Estimates for ideal, clean interfaces

ML-predicted r2SCAN+rVV10 predicts that Im-3m Nb(110)/P213 RuSi(100) (remark: this method failed a lab check: work of separation) has a work of separation W_sep of 4.7 J/m2. ML-predicted r2SCAN+rVV10 predicts that R-3c TeO3(0001)/Cmc21 Si2N2O(010) has a work of separation W_sep of 3 J/m2. ML-predicted r2SCAN+rVV10 gives Pm-3m BaMoO3(110)/Fm-3m PbTe(110) (remark: this method failed a lab check: work of separation) a work of separation W_sep of 0.7 J/m2. ML-predicted r2SCAN+rVV10 predicts that Cmcm YSi(111) on P-4m2 AlGaAs2(001) [zincblende (100)] (remark: this method failed a lab check: work of separation) has a work of separation W_sep of 1.4 J/m2. ML-predicted r2SCAN+rVV10 predicts that Fm-3m Na2Se(110)/C2/c YNbO4(010) has a work of separation W_sep of 0.4 J/m2. ML-predicted r2SCAN+rVV10 gives Fm-3m Pt(111)/Pm-3n Nb3Au(111) a work of separation W_sep of 5.3 J/m2. ML-predicted r2SCAN+rVV10 predicts that Pnnm NiSb2(010) on Pmmn TaNi3(010) has a work of separation W_sep of 2.9 J/m2. ML-predicted r2SCAN+rVV10 gives Na(110) on YB-ended YB2(11−21) (aluminium diboride structure) (remark: this method has passed no lab check, and failed one on pairs that react) a work of separation W_sep of 0.9 J/m2. ML-predicted r2SCAN+rVV10 gives P213 PdGa(110)/Pnma NiGe(101) a work of separation W_sep of 2.6 J/m2. ML-predicted r2SCAN+rVV10 gives I4/mmm MoSi2(101)/Pm-3n Nb3Sn(110) a work of separation W_sep of 5 J/m2. ML-predicted r2SCAN+rVV10 predicts that F-43m InP(100) on Pnma SrSnO3(101) has a work of separation W_sep of 1.4 J/m2. ML-predicted r2SCAN+rVV10 gives Pm-3m NbO(100)/F-43m VFeSb(100) (remark: this method failed a lab check: work of separation) a work of separation W_sep of 3.5 J/m2. ML-predicted r2SCAN+rVV10 gives Pm-3m SmRh(110) on Pnma IrGe(101) a work of separation W_sep of 3 J/m2. ML-predicted r2SCAN+rVV10 gives Pnma PtSi(100) on Pmmm KAuO2(001) (remark: this method failed a lab check: work of separation) a work of separation W_sep of 0.5 J/m2. ML-predicted r2SCAN+rVV10 gives I4/mmm TiAl3(001)/P-3m1 HfS2(0001) (remark: this method failed a lab check: work of separation) a work of separation W_sep of 1.2 J/m2. ML-predicted r2SCAN+rVV10 predicts that Cmmm BiTi8O7(010)/Ibam SiSe2(010) (remark: this method failed a lab check: work of separation) has a work of separation W_sep of 0.5 J/m2. ML-predicted r2SCAN+rVV10 predicts that Fm-3m SrS(100)/P-1 Nb2Se9(001) has a work of separation W_sep of 0.4 J/m2. ML-predicted r2SCAN+rVV10 predicts that I-4 Ni3P(110)/Fm-3m TiC(100) has a work of separation W_sep of 3.2 J/m2. ML-predicted r2SCAN+rVV10 gives Fm-3m ScSb(100) on Pna21 MgGeN2(100) (remark: this method failed a lab check: work of separation) a work of separation W_sep of 1.4 J/m2. ML-predicted r2SCAN+rVV10 gives P41212 TeO2(110)/P-3m1 ZrSe2(0001) a work of separation W_sep of 0.3 J/m2. ML-predicted r2SCAN+rVV10 predicts that F-43m AgI(110)/Pnma SrSnO3(001) has a work of separation W_sep of 0.6 J/m2. ML-predicted r2SCAN+rVV10 predicts that Cmcm NiB(010)/Fm-3m Cu(110) has a work of separation W_sep of 3 J/m2. ML-predicted r2SCAN+rVV10 gives Fm-3m TbAs(100)/P6/mmm AlB2(10-11) a work of separation W_sep of 1.4 J/m2. ML-predicted r2SCAN+rVV10 predicts that NiSi2(110) (fluorite type) with a Mo(110) overlayer (remark: this method has passed no lab check, and failed one on pairs that react) has a work of separation W_sep of 4.4 J/m2.